compound & symmetry & case & theory & remark & result \\
\hline
Mo (110)/monolayer PbI$_{2}$ & - & - & ML-r2SCAN+rVV10 with HSE06 band edges & this method failed a lab check & E$_{c}$ − E$_{F}$ at the interface 1.05 eV \\
Na$_{2}$Hf$_{2}$Ag$_{4}$O$_{7}$ & C2/m & - & ML-DFT (r2SCAN) & - & valence-band hole effective mass 2.00 m_e \\
V$_{7}$Cu$_{8}$NiBr$_{42}$F$_{4}$ & P$\bar{4}$2m & - & ML-r2SCAN+U & without LO-TO splitting & top zone-centre optical mode 437 1/cm \\
amorphous Al70Ga30 at 2.318 g/cm³ & - & - & ML-r2SCAN+rVV10 & a learned potential made the glass & E-modulus 93 GPa \\
HfPt2Ag & I4/mmm & (103) surface & ML-RPBE & - & COOH adsorption energy (RPBE) -1.02 eV \\
Mn$_{4}$TiMg$_{5}$ & Immm & (011) slab & ML-DFT-PBEsol & - & work function φ 3.52 eV \\
Hf$_{3}$Pd$_{2}$CuH$_{9}$ & P4/mmm & - & ML-DFT (r2SCAN) & - & ΔH$_{f}$ -0.36 eV atom⁻¹ \\
Al3GaBN5 & P21/m & - & ML-hybrid DFT (HSE06) & - & clamped-ion dielectric permittivity ε(∞) 4.28 \\
NaBeGaSe$_{3}$ & Cm & - & ML-DFT (r2SCAN) & - & electron effective mass 0.253 m_e \\
FeMo$_{6}$Se$_{8}$ & P1 & - & ML-r2SCAN+rVV10 & - & direction-averaged coefficient of linear thermal expansion (CLTE) at 300 K 11.0 ppm/°C \\
RbAuGe$_{2}$Cl$_{6}$ & Pa$\bar{3}$ & - & ML-DFT (r2SCAN) & - & estimated E$_{gap}$ 3.79 eV \\
CuCoFeO$_{4}$ & P4$_{1}$22 & - & ML-r2SCAN+U & without LO-TO splitting & top zone-centre optical mode 660 1/cm \\
ZrN (100)/monolayer arsenene & - & - & ML-r2SCAN+rVV10 & - & ideal work of separation (unrelaxed) 1.34 J m⁻² \\
Hf2Au on ZnO(0001) & - & - & ML-DFT (r2SCAN) & - & interface energy E$_{int}$ -4.49 J m⁻² \\
Li$_{14}$Mn$_{2}$S$_{9}$ & P$\bar{3}$ & H$_{i}$, at the allowed chemical potentials that minimize its formation energy & ML-r2SCAN+rVV10 with HSE06 band edges & further charges may be stable & defect formation enthalpy with the Fermi energy at midgap 1.80 eV \\
MoSe$_{2}$ (0001) (P6$_{3}$/mmc) with a HgCdTe$_{2}$ (100) (P$\bar{4}$m2) [zincblende (110)] overlayer & - & - & ML-r2SCAN+rVV10 & this method failed a lab check & ideal work of separation 0.21 J m⁻² \\
junction between LaAlO$_{3}$ and BaGe$_{0.25}$Ti$_{0.75}$O$_{3}$, strained to YScO$_{3}$ (001) & - & - & an ML model of a dielectric-dependent hybrid + SOC & this method failed a lab check & VBO (LaAlO$_{3}$ − BaTi$_{0.75}$Ge$_{0.25}$O$_{3}$) -0.06 eV \\
Ti$_{2}$N/CdTe (001) Schottky junction & - & - & ML-r2SCAN with HSE06 band edges & this method failed a lab check & E$_{c}$ − E$_{F}$ at the interface 0.35 eV \\
monolayer ZrNCl on Ir(111) & - & - & ML-r2SCAN+rVV10 & - & ideal work of separation (unrelaxed) 0.38 J m⁻² \\
Pr$_{2}$ReO$_{5}$ & P4/n & interchange of one Pr atom and one Re atom, charge: 0 & ML-DFT (r2SCAN) & - & E$_{f}$ (close antisite pair) 6.12 eV \\
amorphous Si$_{69}$N$_{8}$H$_{23}$ (at.%, 2.195 g/cm3) & - & - & ML-r2SCAN+rVV10 & a learned potential made the glass & E-modulus 92 GPa \\
Ti$_{3}$C$_{2}$Cl$_{2}$/monolayer InSe & - & - & ML-r2SCAN+rVV10 & - & ideal work of separation (unrelaxed) 0.22 J m⁻² \\
LiGeSeS & P1 & (1$\bar{1}$0) slab & ML-r2SCAN+rVV10 & - & ionization potential 5.54 eV \\
Ca$_{8}$Al$_{4}$GaGe$_{17}$ & P3m1 & - & ML-DFT (r2SCAN) & - & ΔH$_{f}$ -0.44 eV atom⁻¹ \\
LiAgZnSnTe$_{4}$ & I$\bar{4}$ & H$_{i}$ & an ML model of the study of a defect (r2SCAN+rVV10, against HSE06's band edges) & further charges may be stable & defect formation energy for a midgap Fermi level, minimized over the allowed atomic chemical potentials 1.71 eV \\
BaWF$_{6}$ & R$\bar{3}$ & - & ML-r2SCAN+U and HSE06 & - & ε(0) 7.8 \\
Au (111) (Fm$\bar{3}$m)/ScAlN$_{2}$ (100) (Pmc2$_{1}$) [wurtzite (11-20)], lattice match 4 & - & - & ML-r2SCAN+rVV10 with HSE06 band edges & this method failed a lab check & E$_{c}$ − E$_{F}$ at the interface 2.72 eV \\
Rb2In4Se7 & P31c & - & ML-DFT (r2SCAN) & - & high-frequency dielectric constant ε$_{∞}$ (r2SCAN) 5.56 \\
DyAlWO6 & Pna21 & interstitial W, in the growth that favours it most & ML-r2SCAN with HSE06 band edges & further charges may be stable & defect formation enthalpy with the Fermi energy at midgap 0.12 eV \\
ScTaO$_{4}$ & I$\bar{4}$m2 & - & ML-DFT (r2SCAN) & - & modulus of rigidity 62 GPa \\
B2C18O4F12 & P21/c & interstitial Li & an ML model of the study of a defect (r2SCAN+rVV10, against HSE06's band edges) & further charges may be stable & defect formation energy for a midgap Fermi level, minimized over the allowed atomic chemical potentials 1.30 eV \\
amorphous Ge39S50Te11 & - & - & ML-r2SCAN+D3 & a learned potential made the glass & ΔE$_{form}$ -0.19 eV atom⁻¹ \\